# Predictions of a model fitted to DFT for possibly hypothetical materials (not simulated directly)

- KLa2O6Sb (C2/m, No. 12): ML-r²SCAN (remark: without LO-TO splitting) highest zone-center phonon frequency 672 cm⁻¹
- GeO3Zn (R-3, No. 148), (0001) slab, from the bulk band edges: ML-HSE06 ionization potential 7.51 eV
- Ca2In/AlGaN2 (000-1) metal-semiconductor junction: ML-r²SCAN interface energy 0.89 J/m²
- glassy silicon-boron-carbon (9 at.% Si, 19 at.% B and 72 at.% C, density 2.455 g/cm³): ML-r2SCAN+rVV10 (remark: a learned potential made the glass) formation energy 0.48 eV/atom
- Fm-3m LiF(100) on P3121 BiPO4(0001), fit 3: ML-r2SCAN+rVV10 (remark: this method failed a lab check) work of separation 0.43 J/m²
- Fm-3m ScAs(100) on Pmn21 Cu2HgSiS4(010): ML-r2SCAN+rVV10 with HSE06 band edges (remark: this method failed a lab check) electron barrier 0.40 eV
- face-centered cubic Ag (110) on a monoclinic La2Si2O7 (011) substrate: ML-r2SCAN+rVV10 with HSE06 band edges (remark: this method failed a lab check) electron barrier 3.85 eV
- CdCsDyTe3 (P1, No. 1): ML-r2SCAN+rVV10, quasi-harmonic to first order mean linear thermal expansion at 300 K by r2SCAN 19.0 10⁻⁶/K
- Y2Ga3Fe3Si9O19 (Pnma), (100) surface, from the bulk band edges: ML-HSE06 ionization potential 5.08 eV
- amorphous Si49Y24Sc18Ti9 oxide: ML-HSE06 (remark: a learned potential made the glass) predicted gap with tail states 4.85 eV
- TiRh3 on InAlP2(110): ML-r2SCAN with HSE06 band edges (remark: this method failed a lab check) electron barrier 1.08 eV
- TiSe2/single-layer GaTe contact: ML-r2SCAN+rVV10 unrelaxed work of separation 0.25 J/m²
- NiSb2/AlN (0001) metal-semiconductor junction: ML-r2SCAN with HSE06 band edges (remark: this method failed a lab check) electron barrier 2.20 eV
- P21/c SrBiO3(011) on P63/mmc K3Bi(0001): ML-r2SCAN+rVV10 with HSE06 band edges valence offset (film less substrate) -0.63 eV
- ZrN (100)/single-layer WS2 contact: ML-r2SCAN+rVV10 unrelaxed work of separation 1.05 J/m²
- K7Tl3Cu4O8 (R-3): ML-r2SCAN+U shear modulus 13.4 GPa
- Ba6ScAl(BO3)6 (R-3): ML-r2SCANh electronic permittivity 3.14
- rhombohedral ZnGeO3 (0001) grown on SiO2 (001) (I-42d), coincidence cell 2: ML-r2SCAN+rVV10 (remark: this method failed a lab check) work of separation 1.68 J/m²
- NiSbSr (P6_3/mmc, No. 194): ML-r2SCAN+rVV10 (remark: without LO-TO splitting) highest zone-center phonon frequency 217 cm⁻¹
- In (101) on TiO2-terminated cubic perovskite-type SrTiO3 (001): ML-r2SCAN+rVV10 with HSE06 band edges electron barrier 0.10 eV
- Ca(SH)F (P63mc): ML-r2SCAN+rVV10 bulk modulus 44.5 GPa
- Ba9Ga4Hg6Pd4 (P6/mmm, No. 191): ML-r²SCAN formation energy -0.59 eV per atom
- AlAs3GeZn (I-42d, No. 122), (110) slab: ML-r²SCAN ionization potential 5.27 eV
- Al2BeSe4 (I-4, No. 82): ML-r2SCAN+rVV10 hole mass 1.00 m_e